Output of a DFT surrogate for known or invented materials (not first-principles results):

1. SrZnO2 [Pnma], Al on Zn's site: ML-r²SCAN with HSE06 band edges (remark: further charges may be stable) transition level above valence band (+1/0) 3.81 eV
2. Fm-3m Au(110) on Cmc21 K2Se3(100), fit 2: ML-r²SCAN+rVV10 with HSE06 band edges (remark: this method failed a lab check) electron barrier 0.50 eV
3. interface between Cu and amorphous ZrO2: ML-DFT (r2SCAN) (remark: a learned potential made the glass) unrelaxed work of separation 1.18 J/m²
4. monoclinic KSc2Te4(101) surface [P2/m, #10]: ML-r²SCAN+rVV10 surface energy 0.37 J/m2
5. film of amorphous Sr0.8B0.2O1.1 on 4H-SiC: ML-r²SCAN with hybrid band edges (remark: a learned potential made the glass; this method failed a lab check) electron barrier -0.34 eV
6. La8ZnCu4Ir7 [I4/mcm]: ML-DFT (r2SCAN) plasma frequency 2.10 eV
7. tetragonal BaTe2 [I4/mcm, #140], tellurium-site nitrogen: ML-r²SCAN+rVV10 with HSE06 band edges (remark: further charges may be stable) transition level above valence band (0/-1) 0.24 eV
8. triclinic C12H16At2N2O [P-1, #2]: ML-r²SCAN+rVV10 mean electron effective mass 4.6 m_e